Surrogate-model predictions

Crystal & Space group & Case & Method & Migration barrier [eV] \\
\hline
SnO & P4/nmm & Be migration by the interstitial mechanism, tetragonal, charge +2 & ML-predicted r2SCAN & 0.78 \\